ML estimates for possibly hypothetical materials (not first-principles results).

Calculations on the amorphous Ir0.6Si0.4O0.38N0.88–GaSb interface with ML-r²SCAN with hybrid band edges (remark: a learned potential made the glass; this method failed a lab check) yield a conduction band offset (CBO, Ir0.6Si0.4O0.38N0.88 relative to GaSb) of 1.33 eV.